HfN(100)/ML WS2 junction by ML-r²SCAN+rVV10 => unrelaxed work of separation 1.25 J/m²
PtTe/ML Sb2Te3 junction by ML-r²SCAN+rVV10 => unrelaxed work of separation 0.34 J/m²
Al(111)/ML MoSi2N4 junction by ML-r²SCAN+rVV10 => unrelaxed work of separation 0.32 J/m²
TiN(100)/ML MoSe2 junction by ML-r²SCAN+rVV10 => unrelaxed work of separation 0.73 J/m²
TiSe2/ML ZrSe2 junction by ML-r²SCAN+rVV10 => unrelaxed work of separation 0.25 J/m²
Ni(110)/ML GaSe junction by ML-r²SCAN+rVV10 => unrelaxed work of separation 1.13 J/m²
Ti(10-11)/ML MoSSe (S side down) junction by ML-r²SCAN+rVV10 => unrelaxed work of separation 4.20 J/m²
monolayer BiOI on Td-WTe2 by ML-r²SCAN+rVV10 => unrelaxed work of separation 0.21 J/m²
Td-MoTe2/ML MoSe2 junction by ML-r²SCAN+rVV10 => unrelaxed work of separation 0.27 J/m²
monolayer PtTe2 on CuZn(110) by ML-r²SCAN+rVV10 => unrelaxed work of separation 0.96 J/m²
Mg(10-10)/ML SnS junction by ML-r²SCAN+rVV10 => unrelaxed work of separation 0.66 J/m²
Cu(111)/ML α-In2Se3 (tetrahedral In down) junction by ML-r²SCAN+rVV10 => unrelaxed work of separation 0.70 J/m²
Pb(100)/ML SnS2 junction by ML-r²SCAN+rVV10 => unrelaxed work of separation 0.46 J/m²
monolayer PtTe2 on Pd(111) by ML-r²SCAN+rVV10 => unrelaxed work of separation 1.93 J/m²
Ag(110)/ML WSi2N4 junction by ML-r²SCAN+rVV10 => unrelaxed work of separation 0.43 J/m²
TiN(110)/ML PtSe2 junction by ML-r²SCAN+rVV10 => unrelaxed work of separation 1.72 J/m²